# Neural-network predictions for materials that may not exist (not simulated directly)

| compound | symmetry | system | theory | result |
|---|---|---|---|---|
| Ni4PdAg3 | P4/mmm | (112) slab | ML-RPBE | hydrogen adsorption energy calculated with the RPBE functional -0.39 eV |
| PdZrTi2S6 | Cm | (010) slab | ML-RPBE | ΔE_ads(OH) at the RPBE level -0.25 eV |
| InAg | P4/nmm | (001) slab | ML-RPBE | carbon adsorption energy calculated with the RPBE functional 4.47 eV |
| Hf2ZrNi | Cmcm | (011) slab | ML-DFT-r2SCAN | F adsorption energy (r2SCAN) -3.01 eV |
| In7Fe16NiMo8 | Fm-3m | (110) surface | ML-RPBE | hydrogen adsorption energy calculated with the RPBE functional -0.63 eV |
| TaCoB | Pmmn | (102) slab | an ML model of the study of adsorption in HSE06 (starting from r2SCAN's structures) | hybrid-DFT (HSE06) adsorption energy for *H -1.12 eV |
| Rh5In4Au | P2/m | (10-1) slab | ML-RPBE | hydrogen adsorption energy calculated with the RPBE functional -0.39 eV |
| RaNaLiCaP2 | Fmmm | (010) slab | ML-RPBE | oxygen adsorption energy calculated with the RPBE functional -0.24 eV |
| Tb12Y8Bi9P6 | P6mm | (10-13) slab | ML-RPBE | hydrogen adsorption energy calculated with the RPBE functional -1.06 eV |
| Y6SnGe2S3 | C2/m | (20-1) slab | ML-RPBE | ΔE_ads(CO) at the RPBE level -0.74 eV |
| CaSiN2 | Cmce | (010) surface | ML-DFT-r2SCAN | r2SCAN Ead(CH3) 1.12 eV |
| Pt2TiSn | Pmn21 | (010) slab | ML-RPBE | ΔE_ads(CH3) at the RPBE level 0.71 eV |